Estimates, from a fitted model

For each compound: ML-estimated bulk modulus [GPa]; ML-estimated H_V [GPa]
NbHo₄NdS₂O₈ = 128 7.2
IrK₄O₄ = 36.0 2.64
Pd₂TaGd₂ = 97 3.03
CaFe2Ga9 = 86 4.98
GeH₂ (germylene) = 10.3 1.60
In₇Tm₅ = 67 2.14
Fm-3m Ce0.99Ba0.01 = 19.4 0.260
Ba3ReF13 = 39.7 1.94
Nd₃BWS₉ (No. 173) = 55 3.47
DyNdH₂O₃ = 105 5.1
CoCd₂ = 78 2.98
La₃LiF₁₀ = 83 2.72
CuY₂SrO₅ = 133 8.0
Cu₂NiSr₂Se₂Te₂ = 46.3 2.12
Sm2Ir2S7 = 112 5.6
Fe₄Nb₂S₉ = 54 3.07
AuRh₃ = 232 1.35
MnGeO₆H₆ = 64 2.39
CsP = 16.4 1.34
TaCr2SbO8 = 195 13.9
MnZr₃Ba₅O₁₂ = 123 6.5
Rh₀.₈₉B₁.₉₄Si₀.₀₆ = 257 18.0
Ba8SiBr2F18 = 53 1.96
Ba₀.₉₉Zn₀.₀₁CN₂ = 62 3.39
CuSr₃As₂O (No. 107) = 57 3.77
MgSr₂ = 17.2 0.77
Zr₀.₆₇Sc₀.₃₃O₁.₉₀₉₁ = 173 10.8
SrMg(GeO3)2 = 99 7.2
Rh3Ge2S2 = 136 6.6
Fe2MnSn0.96Sb0.04 = 113 4.46
Co₄Fe₂S₂O₁₅ = 93 6.9
CuFe₂F₈ = 37.8 3.49